Rough figures, taken from calculations and perturbed at random

At the approximate r2SCAN level, migration of the C interstitial in fcc Pt shows a migration barrier (in all three dimensions) of 1.53 eV. According to approximate HSE06, the vacancy–Be complex (VGa–BeGa) in monoclinic Ga2O3 (remark: Be_Ga–v_Ga(0) can rearrange into a lower defect; Be_Ga–v_Ga can rearrange into a lower defect; v_Ga can rearrange into a lower defect) has a binding energy (positive if they attract) (between neutral defects) of 0.65 eV. According to approximate HSE06, a Cl substitutional on O (ClO) in monoclinic ZrO2 (space group P2_1/c, No. 14) has a transition level above valence band (0/-1) of 5.02 eV. According to approximate HSE06, the W–C complex (WHf–CO) in HfZrO4 (space group Pc, No. 7) (an ordered alloy) (remark: the host may rearrange around C_O–W_Hf(+8); C_O–W_Hf(+8) may not be converged; the host may rearrange around C_O(+6); C_O(+6) may not be converged) has a binding energy (positive if they attract) (C_O(+6) + W_Hf(+2) → C_O–W_Hf(+8)) of -0.84 eV. At the approximate HSE06 level, the vacancy–N complex (VS–NS) in molybdenite (MoS2) (space group P6_3/mmc, No. 194) shows a binding energy (positive if they attract) (N_S(-1) + v_S(0) → N_S–v_S(-1)) of 0.7 eV. According to approximate HSE06, the H–Al complex (H_{i}–Al_{Si}) in 4H-SiC has a transition level above valence band (0/-2) of 2.41 eV. According to approximate r2SCAN, migration of the S interstitial in rhombohedral LiTaO3 (2- charge state) (remark: In r2SCAN a form with the displaced host atom further from the guest, or the host further rearranged, lies up to 0.3 eV below the lowest compact form; The lowest form's or the saddle's largest moves, in the smaller cell and then in HSE06, add up to over 0.8 Å, so HSE06's value is less sure) has a migration barrier (along [1 -1 -1]) of 0.55 eV. According to approximate HSE06, Ge on In's site next to N on O's site in bixbyite In2O3 (space group Ia-3) has a binding energy (positive if they attract) (Ge_In(+1) + N_O(-1) → Ge_In–N_O(0)) of 0.47 eV. According to approximate r2SCAN, migration of the Mn interstitial in zinc blende CdTe (2+ charge state, unpaired electrons: 5) (remark: The lowest form's or the saddle's largest moves, in the smaller cell and then in HSE06, add up to over 0.8 Å, so HSE06's value is less sure) has a migration barrier (in all three dimensions) of 0.49 eV. At the approximate HSE06 level, S on O's site next to interstitial Li in alpha-quartz SiO2 (space group P3221) (remark: S_O–Li_i(+1) is lower with its parts further apart) shows a binding energy (positive if they attract) (S_O(0) + Li_i(+1) → S_O–Li_i(+1)) of -0.11 eV. According to approximate HSE06, the vacancy–Ti complex (VO–TiHf) in hafnon (HfSiO4) has a transition level above valence band (-1/-2) of 6.31 eV. According to approximate HSE06, the Sn–Bi complex (SnGe–BiGe) in diamond-cubic Ge (space group Fd-3m, No. 227) has a binding energy (positive if they attract) (Fermi level at the conduction band's bottom) of 0.38 eV. According to approximate HSE06, the P–Al complex (PSi–AlSi) in ZrSiO4 (space group I4_1/amd, No. 141) has a transition level above valence band (0/-2) of 5.96 eV. According to approximate HSE06, Zn on Ga's site next to interstitial H in zinc-blende GaAs (space group F-43m) has a binding energy (positive if they attract) (Zn_Ga(-1) + H_i(+1) → Zn_Ga–H_i(0)) of 0.58 eV. At the approximate HSE06 level, the Zr–Sc complex (ZrHf–ScHf) in ferroelectric orthorhombic HfO2 shows a binding energy (positive if they attract) (between neutral defects) of 0.33 eV. According to approximate HSE06, the H–N complex (H_{i}–N_{O}) in rhombohedral LaAlO3 (space group R-3c, No. 167) has a transition level below conduction band (+5/+4) of 4.93 eV. According to approximate HSE06, the Cu–Zn complex (Cu_{i}–Zn_{Al}) in alpha-Al2O3 (remark: Zn_Al–Cu_i(+2) can rearrange into a lower defect; Zn_Al–Cu_i can rearrange into a lower defect) has a transition level above valence band (+2/+1) of 0.8 eV. According to approximate r2SCAN, migration of the He interstitial in rock salt TaC has a migration barrier (in all three dimensions) of 0.27 eV. At the approximate HSE06 level, the C–B complex (CSi–BSi) in β-Si3N4 (space group P6_3/m, No. 176) shows a binding energy (positive if they attract) (Fermi level at mid-gap) of 0.11 eV. At the approximate HSE06 level, Mo on W's site next to a vacancy of W in 2H-WS2 (space group P63/mmc) (remark: Mo_W–v_W(-3) may not be converged; v_W(-3) may not be converged) shows a binding energy (positive if they attract) (Mo_W(0) + v_W(-3) → Mo_W–v_W(-3)) of 0.48 eV. At the approximate HSE06 level, the Na–Cl complex (NaCu–ClO) in cuprite (Cu2O) shows a binding energy (positive if they attract) (Cl_O(+1) + Na_Cu(0) → Cl_O–Na_Cu(+1)) of 0.51 eV. At the approximate HSE06 level, the P–O complex (PC–OC) in C (space group Fd-3m, No. 227) shows a binding energy (positive if they attract) (between neutral defects) of 4.01 eV. According to approximate r2SCAN, Pt migration by the interstitial mechanism in YF3 (space group Pnma) (orthorhombic, charge +2) has a migration barrier (along [0 1 0]) of 1.9 eV. At the approximate HSE06 level, the Na–Na complex (NaMg–NaMg) in periclase (MgO) shows a binding energy (positive if they attract) (Fermi level at mid-gap) of -0.42 eV. At the approximate HSE06 level, Be on Al's site next to a vacancy of N in wurtzite AlN (space group P63mc) shows a binding energy (positive if they attract) (Be_Al(0) + v_N(+1) → Be_Al–v_N(+1)) of 2.52 eV. According to approximate HSE06, the vacancy–F complex (VGe–FO) in rutile GeO2 (space group P4_2/mnm, No. 136) (remark: F_O–v_Ge can rearrange into a lower defect) has a transition level above valence band (-2/-3) of 1.96 eV. At the approximate HSE06 level, the Mn–Al complex (MnGa–AlGa) in wurtzite GaN shows a binding energy (positive if they attract) (Al_Ga(0) + Mn_Ga(0) → Al_Ga–Mn_Ga(0)) of 0.06 eV. According to approximate HSE06, the vacancy–Si complex (VAs–SiIn) in CuAu-I ordered InGaAs2 (an ordered alloy) has a binding energy (positive if they attract) (Fermi level at mid-gap) of -0.58 eV. At the approximate HSE06 level, the In–Al complex (InSi–AlSi) in diamond cubic Si shows a binding energy (positive if they attract) (between neutral defects) of 1.03 eV. According to approximate r2SCAN, S migration by the interstitial mechanism in SiGe (space group F-43m) (ordered zinc-blende, charge 0) (remark: The program warned of excitonic_instability at the lowest form or on the highest hop, so an electronic state may not be the lowest; At the highest saddle the closed shell isn't the lowest electronic state) has a migration barrier (in all three dimensions) of 1.27 eV. According to approximate HSE06, Li on Be's site next to a vacancy of O in wurtzite BeO (space group P63mc) (remark: Li_Be–v_O(-3) is lower with its parts further apart) has a transition level above valence band (-1/-3) of 9.09 eV. At the approximate HSE06 level, a vacancy of P next to interstitial H in zinc-blende GaP (space group F-43m) (remark: v_P–H_i can rearrange into a lower defect) shows a transition level below conduction band (+2/0) of 1.46 eV.